Task: estimate the ML-r2SCANh result for Al4Ge3O12 in #10.
Answer: predicted bandgap 4.83 eV

Task: estimate the ML-DFT-r2SCAN result for the neutral Va_In defect in GdIn2 in #227 (μ_In at the In-rich limit).
Answer: E_f 1.29 eV

Task: estimate the ML-DFT-r2SCAN result for Hf6BGa2 in #119.
Answer: heat of formation -0.42 eV atom⁻¹

Q: What does ML-DFT-r2SCAN give for the (101) facet of LuTl3Ga9Co3 in #5?
A: The work function φ is 4.06 eV.